Surrogate-model predictions

Crystal & Symmetry & System & Functional & Result \\
\hline
diamond cubic Si & Fd-3m, cubic & defect pair of an interstitial Ni atom and Cu on a lattice site & ML-HSE06 & binding energy Eb (positive if bound) for (Cu_{Si}–Ni_{i})^{×} from Cu_{Si}^{×} + Ni_{i}^{×} 0.92 eV \\
monoclinic HfO2 & - & defect pair of Nb substituting for Hf and Mn substituting for Hf & ML-predicted HSE06 & binding energy Eb (positive if bound) for (Mn_{Hf}–Nb_{Hf})′′′′ from Mn_{Hf}′′′ + Nb_{Hf}′ -0.47 eV \\
4H-CSi & P6_3mc, hexagonal & defect pair of Pt substituting for Si and F substituting for C & ML-HSE06 & binding energy Eb (positive if bound) for (F_{C}–Pt_{Si})′′ from F_{C}^{×} + Pt_{Si}′′ 3.16 eV \\